| Formula | Functional | Remark | Electron barrier [eV] |
|---|---|---|---|
| rhombohedral La4Ti3O12(0001) with a body-centered cubic Ta(110) overlayer | ML-r2SCAN+rVV10 with HSE06 band edges | this method failed a lab check | 0.33 |
| orthorhombic AlInN2(100) [wurtzite (11-20)] with a hexagonal WC(10-10) overlayer | ML-r2SCAN+rVV10 with HSE06 band edges | this method failed a lab check | 0.15 |
| Fm-3m Al(111) on P-3m1 CaMg2As2(0001) | ML-r2SCAN+rVV10 with HSE06 band edges | this method failed a lab check | 1.03 |
| I4/m Hf5Te4(100) on I-42d CuGaS2(110) | ML-r2SCAN+rVV10 with HSE06 band edges | this method failed a lab check | 0.86 |
| monoclinic ScAl3N4(010) [wurtzite (11-20)] with a tetragonal NbAs(103) overlayer | ML-r2SCAN+rVV10 with HSE06 band edges | this method failed a lab check | 2.50 |
| hexagonal MoS2(0001) with a tetragonal Hf2Si(101) overlayer | ML-r2SCAN+rVV10 with HSE06 band edges | this method failed a lab check | 0.51 |
| orthorhombic Nd2S3(101) with a hexagonal Ta2GaC(0001) overlayer | ML-r2SCAN+rVV10 with HSE06 band edges | this method failed a lab check; 4f levels left out | -0.17 |
| R-3m PtCoO2(0001) on R3m MoS2(0001) | ML-r2SCAN+rVV10 with HSE06 band edges | this method failed a lab check | 0.61 |
| orthorhombic Ca2Ge(011) with a hexagonal Pm(0001) overlayer | ML-r2SCAN+rVV10 with HSE06 band edges | this method failed a lab check; 4f levels left out | 0.33 |
| monoclinic Y2SiO5(11-1) with a cubic NbC(100) overlayer | ML-r2SCAN+rVV10 with HSE06 band edges | this method failed a lab check | 2.26 |
| Im-3m Na(110) on Ama2 Sr2SnS4(010) | ML-r2SCAN+rVV10 with HSE06 band edges | this method failed a lab check | 0.55 |
| Fm-3m Al(111) on P42/mnm MgSb2O6(001) | ML-r2SCAN+rVV10 with HSE06 band edges | this method failed a lab check | 0.08 |
| Pbam Ru5Si3(110) on Pnma Sb2Se3(100) | ML-r2SCAN+rVV10 with HSE06 band edges | this method failed a lab check | 0.69 |
| pyrochlore-type La2Zr2O7(110) with a cubic YMg(110) overlayer | ML-r2SCAN+rVV10 with HSE06 band edges | this method failed a lab check | 1.21 |
| zircon-type HfSiO4(100) with an anti-ThCr2Si2-type Gd2BiO2(101) overlayer | ML-r2SCAN+rVV10 with HSE06 band edges | this method failed a lab check; 4f levels left out | 2.22 |
| cubic BP(100) with a fcc Cu(111) overlayer | ML-r2SCAN+rVV10 with HSE06 band edges | this method failed a lab check | 1.27 |
| monoclinic HfSe3(001) with a TaN(11-20) [P-62m] overlayer | ML-r2SCAN+rVV10 with HSE06 band edges | this method failed a lab check | 0.61 |
| tetragonal Sr2ZnN2(001) with a cubic ScSe(100) overlayer | ML-r2SCAN+rVV10 with HSE06 band edges | this method failed a lab check | 0.32 |
| tetragonal AgGaS2(101) with an orthorhombic IrSi(010) overlayer | ML-r2SCAN+rVV10 with HSE06 band edges | this method failed a lab check | 0.94 |
| P21/c MoO2(10-1) on P2/c Lu2WO6(001) | ML-r2SCAN+rVV10 with HSE06 band edges | this method failed a lab check | 1.26 |
| cubic CaO(100) with a cubic CoSi2(110) overlayer, lattice match 2 | ML-r2SCAN+rVV10 with HSE06 band edges | this method failed a lab check | 2.72 |
| orthorhombic ScAlN2(110) [wurtzite (10-10)] with a face-centered cubic Pd(111) overlayer | ML-r2SCAN+rVV10 with HSE06 band edges | this method failed a lab check | 2.59 |
| orthorhombic V2MoO8(010) with a body-centered cubic Ta(111) overlayer | ML-r2SCAN+rVV10 with HSE06 band edges | this method failed a lab check | -0.20 |
| orthorhombic SrSnO3(001) with a tetragonal Ti5Se4(100) overlayer, lattice match 2 | ML-r2SCAN+rVV10 with HSE06 band edges | this method failed a lab check | -0.13 |
| cubic BaTe(100) with a hexagonal LaZn5(10-10) overlayer | ML-r2SCAN+rVV10 with HSE06 band edges | this method failed a lab check | 0.43 |
| rhombohedral ScBO3(10-14) with a tetragonal VNi3(112) overlayer | ML-r2SCAN+rVV10 with HSE06 band edges | this method failed a lab check | 2.05 |
| tetragonal InGaP2(100) [zincblende (110)] with a cubic VH2(111) overlayer, lattice match 3 | ML-r2SCAN+rVV10 with HSE06 band edges | this method failed a lab check | 0.72 |
| cubic MnSe(100) with a hexagonal Co(10-11) overlayer | ML-r2SCAN+rVV10 with HSE06 band edges | this method failed a lab check | 1.11 |
| Fm-3m Au(111) on P3121 BaZnO2(0001), fit 2 | ML-r2SCAN+rVV10 with HSE06 band edges | this method failed a lab check | 2.38 |
| trigonal Sm2O2S(01-11) with a 3C-Ag(111) overlayer | ML-r2SCAN+rVV10 with HSE06 band edges | this method failed a lab check; 4f levels left out | 1.47 |
| rhombohedral RbDyO2(0001) with a tetragonal HfSiS(001) overlayer | ML-r2SCAN+rVV10 with HSE06 band edges | this method failed a lab check; 4f levels left out | 4.39 |
| I4/m Ti4O5(101) on F-43m ZnSe(110) | ML-r2SCAN+rVV10 with HSE06 band edges | this method failed a lab check | 0.50 |